Estimates, from a fitted model

Columns: ML-estimated formation enthalpy [eV/atom]; ML-estimated incompressibility [GPa]; ML-estimated mean atomic volume [Å³]; ML-estimated Young's modulus [GPa]
NaSmSiW2O10, -2.75 120 12.57 118
HoIn2 (space group P63/mmc), -0.54 64 24.9 81
Cs2PtF4, -2.32 22 22.5 24.5
Co3As2, -0.24 140 13.05 177
PdPt3, -0.01 260 14.92 173
KH2NO3, -0.89 17 12.99 20.2
Al11N2, -0.25 90 15.93 135
NaWN2, -0.65 160 11.41 261
Pd2Cl5, -0.58 18 23.7 23.2
EuCs3Cl6 (space group Fm-3m, cubic), -2.37 15 38.7 17.3
Mn(WO4)2, -2.06 79 14.24 112
Fe2MoO6, -1.78 170 10.97 180
AlSe (aluminium monoselenide), -0.98 30 24.3 45.1
Cr0.85P0.15N0.97, -0.68 250 9.05 381
Hf0.3Zr0.7RuP, -1.18 200 15.05 260
Sr3As0.4875P1.4625 (space group I4/mmm, tetragonal), -1.20 41 30.8 57
Ta2B5, -0.65 300 8.95 550
La2MoSe6, -1.37 58 25.1 62
K2CrS4, -1.01 17 26.9 20.1
K2Ni3O(SO4)3, -1.71 53 12.39 87
B3PO6, -2.45 29 11.49 57
BaGa, -0.44 28 33.1 38.2
MnCl3 (manganic chloride) (space group P63/m, hexagonal), -1.27 15 23.3 24.1
Ba5Sn3F22, -3.51 43 15.24 60